Machine-learning estimates, not calculations

Within ML-predicted r2SCAN+rVV10, sodium selenide (110) covered by V3Sb(110) (remark: this method failed a lab check: work of separation) is found to have a work of separation (WoS) of 1.52 J/m². zircon-structured yttrium phosphate (100) covered by tantalum(110) was studied in ML-predicted r2SCAN+rVV10 (remark: this method failed a lab check: a work of adhesion's change between two substrates), where its interfacial cleavage energy equals 1.22 J/m². Within ML-predicted r2SCAN+rVV10, antimony(0001) covered by Nb2B3(111) is found to have a work of separation (WoS) of 1.56 J/m². Within ML-predicted r2SCAN+rVV10, indium oxide (01−12) (corundum type) covered by osmium(0001) (remark: this method failed a lab check: a work of adhesion's change between two substrates) is found to have an interfacial cleavage energy of 2.05 J/m². ZrRh3(110) covered by yttrium monosilicide (001) was studied in ML-predicted r2SCAN+rVV10, where its work of separation (WoS) equals 4.21 J/m². Within ML-predicted r2SCAN+rVV10, ScRh3(100) covered by tantalum diarsenide (10-1) is found to have a work of separation (WoS) of 3.52 J/m². barium zirconate (110) covered by barium stannate (110) was studied in ML-predicted r2SCAN+rVV10, where its work of separation (WoS) equals 3.28 J/m². Pm-3m VRh3(110) on C2/m Pt3Si(110) was studied in ML-predicted r2SCAN+rVV10, where its work of separation (WoS) equals 4.34 J/m². Within ML-predicted r2SCAN+rVV10, barium zinc fluoride (010) covered by lithium(110) (remark: this method failed a lab check: work of separation) is found to have a work of separation (WoS) of 0.76 J/m². rhodium(III) sulfide (100) covered by tellurium(10-10) was studied in ML-predicted r2SCAN+rVV10, where its work of separation (WoS) equals 0.89 J/m². Within ML-predicted r2SCAN+rVV10, niobium arsenide (103) covered by Ti9Se2(100) is found to have a work of separation (WoS) of 3.84 J/m². dititanium oxide (0001) covered by molybdenum mononitride (11-20) was studied in ML-predicted r2SCAN+rVV10, where its work of separation (WoS) equals 5.92 J/m².